Machine-learning estimates, not calculations

Formula	Functional	Remark	Result
NbAu2 (11-20)/Ba2MgWO6 (110) interface	ML-r2SCAN+rVV10	this method failed a lab check: work of separation	separation work 2.21 J/m2
Mo5Ge3 (110)/CsCl (110) interface	ML-r2SCAN+rVV10	this method failed a lab check: work of separation	separation work 0.54 J/m2
Pnma SrHfO3(010) on P4/nmm CaHI(001)	ML-r2SCAN+rVV10	-	separation work 0.4 J/m2
CoPt (100)/LaNi2 (100) interface	ML-r2SCAN+rVV10	-	separation work 3.74 J/m2
FeNi3 (110)/tetragonal HfO2 (100) interface	ML-r2SCAN+rVV10	this method failed a lab check: work of separation	separation work 2.53 J/m2
Fm-3m Au(110) on R-3m BaNiF6(11-20)	ML-r2SCAN+rVV10	this method failed a lab check: work of separation	separation work 0.92 J/m2
C2/m CuAl(10-1) on Pm-3m TbHg(110)	ML-r2SCAN+rVV10	-	separation work 2.32 J/m2
NbC (100)/Zr3GeO8 (001) interface	ML-r2SCAN+rVV10	this method failed a lab check: work of separation	separation work 1.48 J/m2
Pnma SrNbO3(010) on Pm-3m NbIr3(100)	ML-r2SCAN+rVV10	-	separation work 4.14 J/m2
CoAl (111)/TaS2 (0001) interface	ML-r2SCAN+rVV10	-	separation work 2.39 J/m2
Fe (110)/BaS3 (100) interface	ML-r2SCAN+rVV10	this method failed a lab check: work of separation	separation work 2.52 J/m2
AgI (110)/La2TiO5 (100) interface	ML-r2SCAN+rVV10	-	separation work 0.63 J/m2
TiO (20-1)/YbHg (110) interface	ML-r2SCAN+rVV10	-	separation work 1.71 J/m2
P63/mmc Zn(10-10) on Fd-3m YIr2(110)	ML-r2SCAN+rVV10	-	separation work 3.43 J/m2
HgPo (110)/Hf3Al3C5 (0001) interface	ML-r2SCAN+rVV10	-	separation work 2.22 J/m2
Imm2 Cu2GeTe3(010) on Pm-3m YbIn(110)	ML-r2SCAN+rVV10	-	separation work 1.34 J/m2
TiRu (100)/PdCoO2 (0001) interface	ML-r2SCAN+rVV10	-	separation work 5.88 J/m2
Cr (111)/CaPdF6 (11-20) interface	ML-r2SCAN+rVV10	this method failed a lab check: work of separation	separation work 4.13 J/m2
Nb3Te (111)/FeNi3 (111) interface	ML-r2SCAN+rVV10	-	separation work 3.56 J/m2
Cd (0001)–NiSi (111) interface	ML-r2SCAN+rVV10	this method has passed no lab check, and failed one on pairs that react	ideal work of separation (W_sep) 1.6 J/m2
Co2AlSi2 (11-20)/Cu3NbSe4 (110) interface	ML-r2SCAN+rVV10	this method failed a lab check: work of separation	separation work 1.04 J/m2
PdCoO2 (0001)/ThCl4 (100) interface	ML-r2SCAN+rVV10	this method failed a lab check: work of separation	separation work 0.71 J/m2
Cu (111)–TiC (001) interface	ML-r2SCAN+rVV10	this method has passed no lab check, and failed one on pairs that react	ideal work of separation (W_sep) 2.45 J/m2
HfSi (001)/NbGa3 (101) interface	ML-r2SCAN+rVV10	-	separation work 2.79 J/m2